# A fitted model's guesses for possibly hypothetical materials

We ran ML-HSE on a (201)-oriented KBSe2 surface in P4_2/m (from the bulk band edges) and found that its IP is 5.43 eV. When the (210) surface of K2LiSb3O9 in Pn-3 (from the bulk band edges) is calculated with ML-r²SCAN, the IP is 6.47 eV. When a (0001)-oriented Sr2CdB6O12 surface in R-3 (from the bulk band edges) is calculated with ML-r²SCAN, the IP is 6.04 eV. We ran ML-HSE on a (111)-oriented K2B12H12 surface in Fm-3 (from the bulk band edges) and found that its IP is 7.89 eV.